Estimated by a model fitted to DFT

tetragonal Ta2B(001) deposited on cubic Ta(110) by ML-r2SCAN+rVV10 => ideal work of separation (W_sep) 5.42 J/m2
trigonal ZrTe2(0001) deposited on orthorhombic Ti6Ge5(010) by ML-r2SCAN+rVV10 => ideal work of separation (W_sep) 0.8 J/m2
cubic TiIr3(111) deposited on cubic Ta(100) by ML-r2SCAN+rVV10 => ideal work of separation (W_sep) 5.24 J/m2
trigonal ZrTe2(0001) deposited on orthorhombic GdAlO3(110) by ML-r2SCAN+rVV10 (remark: this method failed a lab check: work of separation) => ideal work of separation (W_sep) 0.31 J/m2
cubic Mo3Si(100) deposited on rhombohedral Al2O3(01-12) by ML-r2SCAN+rVV10 (remark: this method failed a lab check: work of separation) => ideal work of separation (W_sep) 1.87 J/m2
Re(0001) on N-ended Ti3AlN(001) (antiperovskite structure) by ML-r2SCAN+rVV10 (remark: this method has passed no lab check, and failed one on pairs that react) => separation work 4.1 J/m2
orthorhombic TaNi3(010) deposited on hexagonal AuSn(10-11) by ML-r2SCAN+rVV10 => ideal work of separation (W_sep) 3.61 J/m2
hexagonal Ta2AlC(0001) deposited on hexagonal Ti(10-11) by ML-r2SCAN+rVV10 => ideal work of separation (W_sep) 5.25 J/m2
tetragonal Sr4As2O(001) deposited on monoclinic HfZrO4(001) [ferroelectric hafnia (100)] by ML-r2SCAN+rVV10 => ideal work of separation (W_sep) 1.28 J/m2
cubic LuIr2(111) deposited on hexagonal ZrTe(10-10) by ML-r2SCAN+rVV10 => ideal work of separation (W_sep) 1.7 J/m2
orthorhombic Bi2Al4O9(010) deposited on tetragonal BaSrTi2O6(100) [perovskite (110)] by ML-r2SCAN+rVV10 => ideal work of separation (W_sep) 0.47 J/m2
cubic PrHg(111) deposited on cubic MgSe2(100) by ML-r2SCAN+rVV10 (remark: this method failed a lab check: work of separation) => ideal work of separation (W_sep) 2.77 J/m2
I41/a BaMoO4(101) on I-42d CuAlTe2(110) by ML-r2SCAN+rVV10 => ideal work of separation (W_sep) 0.29 J/m2
hexagonal V2AlC(0001) deposited on cubic ScAl3(100) by ML-r2SCAN+rVV10 => ideal work of separation (W_sep) 4.25 J/m2
tungsten carbide-type TaN(10−10) covered by Ir(001) by ML-r2SCAN+rVV10 (remark: this method has passed no lab check, and failed one on pairs that react) => separation work 3.15 J/m2
Pm-3m TbHg(100) on P63/mmc Co(0001) by ML-r2SCAN+rVV10 => ideal work of separation (W_sep) 3.51 J/m2
ReO3(110) covered by Be(0001) by ML-r2SCAN+rVV10 (remark: this method has passed no lab check, and failed one on pairs that react) => separation work 2.01 J/m2
P63/mmc SrAgP(10-10) on F-43m ZnSe(110) by ML-r2SCAN+rVV10 => ideal work of separation (W_sep) 0.5 J/m2
Pnma Sb2Se3(101) on F-43m SiGe(110) by ML-r2SCAN+rVV10 => ideal work of separation (W_sep) 0.82 J/m2
orthorhombic Cu2SnTe3(010) deposited on W(100) (Pm-3n) by ML-r2SCAN+rVV10 => ideal work of separation (W_sep) 2.5 J/m2
orthorhombic CrB(010) deposited on rhombohedral BaTiO3(11-20) by ML-r2SCAN+rVV10 (remark: this method failed a lab check: work of separation) => ideal work of separation (W_sep) 1.48 J/m2
tetragonal AgLaOS(102) deposited on tetragonal Cu2CdGeSe4(001) by ML-r2SCAN+rVV10 => ideal work of separation (W_sep) 0.76 J/m2
orthorhombic Ni3B(010) deposited on cubic AuZn(110) by ML-r2SCAN+rVV10 => ideal work of separation (W_sep) 3.76 J/m2
R-3m PtCoO2(11-20) on Ibam Ba2ZnBi2(011) by ML-r2SCAN+rVV10 (remark: this method failed a lab check: work of separation) => ideal work of separation (W_sep) 1.72 J/m2